# Predictions of a model fitted to DFT for materials that may not exist

ML-r2SCAN+rVV10 with HSE06 band edges run on P-43n Ag3PO4(110) on Fm-3m CaF2(110), fit 2 finished: band offset VBM(Ag3PO4) − VBM(CaF2) = 3.42 eV
ML-r2SCAN+rVV10 with HSE06 band edges run on GaPO4(0001) [P3_121] with a Sr2Ge(010) [Pnma] overlayer, coincidence cell 2 finished: band offset VBM(Sr2Ge) − VBM(GaPO4) = 5.12 eV
ML-r2SCAN+rVV10 with HSE06 band edges run on Sc2O3(100) [Ia-3] with a CdF2(111) [Fm-3m] overlayer finished: band offset VBM(CdF2) − VBM(Sc2O3) = -2.11 eV
ML-r2SCAN+rVV10 with HSE06 band edges run on Bi2Te3(0001) [R-3m] with an As2Te3(201) [C2/m] overlayer finished: band offset VBM(As2Te3) − VBM(Bi2Te3) = 0.36 eV
ML-r2SCAN+rVV10 with HSE06 band edges run on ZnTe(110) [F-43m] with a BaZrN2(001) [P4/nmm] overlayer finished: band offset VBM(BaZrN2) − VBM(ZnTe) = 1.44 eV
ML-r2SCAN+rVV10 with HSE06 band edges run on CaHI(001) [P4/nmm] with a PbI2(0001) [P6_3mc] [4H polytype] overlayer finished: band offset VBM(PbI2) − VBM(CaHI) = 0.12 eV
ML-r2SCAN+rVV10 with HSE06 band edges run on InF3(10-14) [R-3c] with a NdAlO3(11-20) [R-3c] overlayer (remark: 4f levels left out) finished: band offset VBM(NdAlO3) − VBM(InF3) = 3.22 eV
ML-r2SCAN+rVV10 with HSE06 band edges run on CaSc2O4(001) [Pnma] with a SrMg2Bi2(10-11) [P-3m1] overlayer finished: band offset VBM(SrMg2Bi2) − VBM(CaSc2O4) = 4.03 eV